Machine-learning estimates, not calculations

Formula  Functional  Remark  Ideal work of separation [J/m2]
tetragonal Ti4O5(101)/hexagonal Zr(0001)  estimated r²SCAN+rVV10  -  3.29
tetragonal CuGaTe2(110)/cubic CsBr(110)  estimated r²SCAN+rVV10  -  0.24
hexagonal Mg(0001)/cubic BeTe(111)B  estimated r²SCAN+rVV10  this method failed a lab check: work of separation  0.58
Y(0001) on MgB2(10−11) (aluminium diboride structure)  estimated r²SCAN+rVV10  this method has passed no lab check, and failed one on pairs that react  2.79
orthorhombic Y4C5(010)/orthorhombic Ca2SiO4(100)  estimated r²SCAN+rVV10  this method failed a lab check: work of separation  1.48
rhombohedral LiCoO2(10-14)/tetragonal KN3(112)  estimated r²SCAN+rVV10  -  0.83
cubic RuAl(100)/tetragonal CuAu(101)  estimated r²SCAN+rVV10  -  3.52
Pnma BaCu2S2(101) on R-3m TlBiTe2(0001)  estimated r²SCAN+rVV10  -  0.5
Ga(010) on rock salt-type MgO(110)  estimated r²SCAN+rVV10  this method failed a lab check: a work of adhesion's change between two substrates  1.25
cubic TmIn3(110)/cubic Rh2P(110)  estimated r²SCAN+rVV10  -  2.75
orthorhombic CaTi2O4(001)/hexagonal Ni3N(10-11)  estimated r²SCAN+rVV10  -  2.27
cubic CoSi(110)/monoclinic HfO2(11-1)  estimated r²SCAN+rVV10  this method failed a lab check: work of separation  1.02
orthorhombic Zr3AlN(010)/cubic PbSe(100)  estimated r²SCAN+rVV10  this method failed a lab check: work of separation  2.65
I4/mmm TiGa3(001) on Pbca ZnSb(100)  estimated r²SCAN+rVV10  this method failed a lab check: work of separation  1.46
rhombohedral HgIn(10-14)/orthorhombic NiSi(111)  estimated r²SCAN+rVV10  -  2.15
Pa-3 CuS2(110) on P21/c Pt5Se4(001)  estimated r²SCAN+rVV10  -  0.73
Fm-3m Au(111) on R-3m CuGaO2(11-20)  estimated r²SCAN+rVV10  this method failed a lab check: work of separation  1.26
cubic ZnTe(111)B/hexagonal BN(0001)  estimated r²SCAN+rVV10  -  0.26
tetragonal Pt2Si(100)/orthorhombic ZrSi2(010)  estimated r²SCAN+rVV10  -  3.23
Bi(0001) on monazite-type LaPO4(010)  estimated r²SCAN+rVV10  this method failed a lab check: a work of adhesion's change between two substrates  0.31
Pt(001) on MgB-terminated aluminium diboride-type MgB2(10−14)  estimated r²SCAN+rVV10  this method has passed no lab check, and failed one on pairs that react  4.19
tetragonal MnIr(112)/monoclinic Pt5Se4(001)  estimated r²SCAN+rVV10  -  2.51
P63/mmc Ti3AlC2(0001) on P63/mcm Zr5Al3C(0001)  estimated r²SCAN+rVV10  -  3.66
orthorhombic Ag2GeS3(100)/orthorhombic RuGa2(111)  estimated r²SCAN+rVV10  -  1.11
tetragonal Pt3Ge(112)/orthorhombic PtGe(001)  estimated r²SCAN+rVV10  -  2.81
orthorhombic Nb3B4(001)/orthorhombic P(010)  estimated r²SCAN+rVV10  this method failed a lab check: work of separation  2.55
cubic V(100)/cubic ScB12(110)  estimated r²SCAN+rVV10  -  6.35
Fm-3m Pb(100) on Ibam V6Si5(010)  estimated r²SCAN+rVV10  -  1.81
La(111) on TiSi(110) (FeB structure)  estimated r²SCAN+rVV10  this method has passed no lab check, and failed one on pairs that react  2.38
cubic ScNi2(110)/monoclinic ZnWO4(010)  estimated r²SCAN+rVV10  this method failed a lab check: work of separation  2.08
Fm-3m PaN(111) on Cmcm TiSi2(010)  estimated r²SCAN+rVV10  -  3.78
Pbcn FeAl3Si2(100) on R-3m Y2C(0001)  estimated r²SCAN+rVV10  -  2.45